# Properties predicted by machine learning for possibly hypothetical materials (not simulated directly)

Fe3Ni2Pd2As4 [Pm] by ML-r2SCAN → intraband plasma frequency 2.1 eV
cubic Mn$_4$Ni$_7$Si$_6$ [Im-3m] by ML-r2SCAN → intraband plasma frequency 2.0 eV
orthorhombic Y$_3$ScS$_4$ [Cmmm] by ML-r2SCAN → intraband plasma frequency 6.0 eV
Ru4Pd5Ag [P4/mmm] by ML-r2SCAN → intraband plasma frequency 5.7 eV
CeEuV2O8 [I-4m2] by ML-r2SCAN → intraband plasma frequency 0.3 eV
trigonal Ba$_3$EuDy$_2$Ti$_2$CO$_{10}$ [P-3m1] by ML-r2SCAN → intraband plasma frequency 0.5 eV
monoclinic Nb$_2$Pd$_4$Au$_3$ [C2/m] by ML-r2SCAN → intraband plasma frequency 3.1 eV
orthorhombic LaHfScTaGa$_4$Sb$_4$ [Pmmn] by ML-r2SCAN → intraband plasma frequency 3.5 eV